Values estimated by a neural network

## V4CoAu3 (space group I4/mmm)
ML-r2SCAN results
bulk modulus: 144 GPa

## Lu2AlO3N (space group I4mm)
ML-r2SCAN results
bulk modulus: 205 GPa

## ZrInNi2MoO8 (space group Pm)
ML-r2SCAN+U results
bulk modulus: 181 GPa

## AlNi4Ge6 (space group I-42m)
ML-r2SCAN results
bulk modulus: 125 GPa

## Ba3Mg2SnO9 (space group P-1)
ML-r2SCAN+U results
bulk modulus: 108 GPa

## CrPt6Ni (space group P-1)
ML-r2SCAN results
bulk modulus: 236 GPa

## CrIn3Mo2S8 (space group Imma)
ML-r2SCAN results
bulk modulus: 86 GPa

## Sr4Cu3In (space group Pm)
ML-r2SCAN results
bulk modulus: 29.0 GPa

## YAu3Ga2 (space group P-4n2)
ML-r2SCAN results
bulk modulus: 107 GPa

## Sr2Ca4Mn5TiO18 (space group P-3)
ML-r2SCAN+U results
bulk modulus: 182 GPa

## Li4CaO (space group P3m1)
ML-r2SCAN results
bulk modulus: 22.9 GPa

## HgGaAlSnP4 (space group I-4)
ML-r2SCAN results
bulk modulus: 77 GPa

## La8TiVSn5Sb2 (space group C2/m)
ML-r2SCAN results
bulk modulus: 55 GPa

## Ca3ZrPtO7 (space group P63/m)
ML-r2SCAN+rVV10 results
bulk modulus: 117 GPa

## La2Sn2O7 (space group C2/m)
ML-r2SCAN results
bulk modulus: 94 GPa

## Ta2GeLa3 (space group P-62m)
ML-r2SCAN results
bulk modulus: 66 GPa

## La2Po2O7 (space group P21/c)
ML-r2SCAN results
bulk modulus: 83 GPa

## Ti2AuPt9 (space group P4/mmm)
ML-r2SCAN results
bulk modulus: 250 GPa

## Y3Mg2Zr2 (space group R3)
ML-r2SCAN results
bulk modulus: 49.4 GPa

## YMo6S8 (space group R-3)
ML-r2SCAN results
bulk modulus: 95 GPa

## Y8HfMnNi3Ag3 (space group P-31m)
ML-r2SCAN results
bulk modulus: 69 GPa

## MgNbNi2 (space group P4/mmm)
ML-r2SCAN results
bulk modulus: 132 GPa

## Sm2O2Te (space group Pmma)
ML-r2SCAN results
bulk modulus: 81 GPa

## SrAu2Bi2 (space group I4/mmm)
ML-r2SCAN+rVV10 results
bulk modulus: 62 GPa